Rough figures, taken from calculations and perturbed at random.

The approximate HSE06 hybrid DFT value of the pair binding energy (positive if bound) for neutral pair from neutral constituents for the Sn_Ga–W_In center in IGZO (No. 10, long-range-ordered alloy) (remark: Sn_Ga–W_In(+2) can rearrange into a lower defect) is -0.05 eV.
Modelling migration of the S_O–V_O pair in monoclinic hafnia (neutral) with approximate HSE06 hybrid DFT, one finds that the Em in the (1 0 0) plane is 2.5 eV.
In the approximate r2SCAN meta-GGA description of substitutional B on Ge or Si sites at the Si0.5Ge0.5/Si(001) interface (1.69×10¹⁴ cm⁻²) (remark: the alloy is an ordered stand-in), the E_seg (from bulk Si) is about -0.11 eV.
Our approximate r2SCAN+rVV10 estimate of the work of interfacial separation for Fm-3m Ag(111) on P-43m Cu3VS4(110) (remark: this method failed a lab check: work of separation) is about 1.20 J/m2.
The approximate HSE06 hybrid DFT data give the energy change on moving the impurity from the main interface site to the Si site in the bulk of Si0.5Ge0.5 for Tl in place of Ge or Si at the interface of Si0.5Ge0.5 on Si(001) (1.69×10¹⁴ per cm²) (remark: the alloy is an ordered stand-in) as about -0.14 eV.
Method: approximate r2SCAN+rVV10 with HSE06 band edges; property: Schottky barrier to the valence band; structure: NdSb(100) deposited on cubic CdS(110) (remark: this method failed a lab check: a barrier's change between two metals on one substrate; 4f levels left out); value: 1.9 eV.
Based on approximate r2SCAN meta-GGA, the energy change on moving the impurity from the main interface site to the Si site in the bulk of Si0.5Ge0.5 for S in place of Ge or Si at the interface of Si0.5Ge0.5 on Si(110) (1.19×10¹⁴ per cm²) (remark: the alloy is an ordered stand-in) is estimated at 0.11 eV.
The approximate r2SCAN+rVV10 with HSE06 band edges prediction for the conduction band lineup (LiI measured from Ag2SO4) of a LiI(100)/Ag2SO4(001) junction is about 2.02 eV.
